At the ML-r²SCAN+U level, cubic Mg4Mn4O12SrZn3 in F-43m, no. 216 (at 300 K) shows an isotopically pure lattice thermal conductivity of 8.6 W/m-K.
At the ML-r²SCAN level, orthorhombic As10Zn7 in Fdd2, no. 43 (at 300 K) shows an isotopically pure lattice thermal conductivity of 1.30 W/m-K.
At the ML-r²SCAN+U level, hexagonal Ba2MnO7Si2 in P6_3mc, no. 186 (at 300 K) shows an isotopically pure lattice thermal conductivity of 1.71 W/m-K.
According to ML-r²SCAN+rVV10, orthorhombic bismuth sulfide iodide in Pnma, no. 62 (at 300 K) has an isotopically pure lattice thermal conductivity of 1.13 W/m-K.
According to ML-r²SCAN+U, InGaVF6 in P312 (at 300 K) has an isotopically pure lattice thermal conductivity of 1.11 W/m-K.
According to ML-r²SCAN, Al5CuN2O14 in Pc (temperature: 300) has an isotropic average of the lattice thermal conductivity tensor at 300 K without isotopic disorder (phonon Boltzmann equation, r2SCAN meta-GGA) of 12.0 W/m-K.
At the ML-r²SCAN+rVV10 level, triclinic Cd6S3Se8Te8Ti2Zn3 in P-1, no. 2 shows an isotropic average of the lattice thermal conductivity tensor at 300 K without isotopic disorder (phonon Boltzmann equation, r2SCAN meta-GGA) of 1.10 W/m-K.
According to ML-r²SCAN+rVV10, LiCuSe4 in P212121 (temperature: 300) has an isotropic average of the lattice thermal conductivity tensor at 300 K without isotopic disorder (phonon Boltzmann equation, r2SCAN meta-GGA) of 1.04 W/m-K.